{"compound": "AlB2-type YSi2(10-10) on a CuFeO2(01-12) substrate", "method": "ML-r2SCAN+rVV10 with HSE06 band edges", "remark": "this method failed a lab check", "barrier height ΦBn [eV]": 0.78}
{"compound": "Fm-3m LaS(100) on F-43m CdSe(100)", "method": "ML-r2SCAN+rVV10 with HSE06 band edges", "remark": "this method failed a lab check", "barrier height ΦBn [eV]": -0.41}